Predictions of a model fitted to DFT for known or invented materials (not simulated directly).

[ML-r²SCAN+rVV10] film of Ni(111) on NaF(110) (remark: this method failed a lab check): wetting angle θ = 138 °
[ML-r²SCAN+rVV10] film of Nb(110) on V2O5(001) (remark: this method failed a lab check): wetting angle θ = 67 °